Surrogate-model predictions

Formula & Space group & System & Functional & Binding energy of the complex (neutral pair from neutral constituents, positive if bound) [eV] \\
\hline
HfZrO4 & Pc & Sr on Hf's site next to interstitial O, an ordered alloy & ML-HSE06 & 1.46 \\